These calculated values have been blurred a little, so none is exact

At the approximate hybrid DFT (HSE06) level, Cl on C's site next to vanadium (V, which isn't a vacancy) on Si's site in 4H-SiC in P63mc shows an acceptor ionization energy (0/1-) of 2.17 eV.
According to approximate hybrid DFT (HSE06), the Sc–Sc complex (Sc_{Zr}–Sc_{Zr}) in monoclinic ZrO₂ in P2₁/c has a (0/2-) thermodynamic transition level below the conduction band edge of 4.36 eV.
According to approximate hybrid DFT (HSE06), the Ca–vacancy complex (Ca_{Al}–v_{Al}) in wurtzite AlN in P6₃mc (remark: the host may rearrange around Ca_Al–v_Al(-1); Ca_Al–v_Al can rearrange into a lower defect; v_Al can rearrange into a lower defect) has a binding energy of the complex (Ca_{Al}¹⁻ + v_{Al}⁰ -> (Ca_{Al}-v_{Al})¹⁻, positive = bound) of 0.22 eV.
At the approximate hybrid DFT (HSE06) level, Sn on Si's site next to interstitial Ni in diamond cubic Si in Fd-3m (remark: Sn_Si–Ni_i(0) is lower with its parts further apart) shows a binding energy of the complex (Fermi level in the middle of the gap, positive = bound) of -0.28 eV.
According to approximate hybrid DFT (HSE06), La on Hf's site next to N on O's site in monoclinic HfO2 in P21/c (remark: the host may rearrange around La_Hf–N_O(+3); La_Hf–N_O(+2) has rearranged away from the named sites; the host may rearrange around La_Hf–N_O(+2)) has a (3+/2+) thermodynamic transition level below the conduction band edge of 4.51 eV.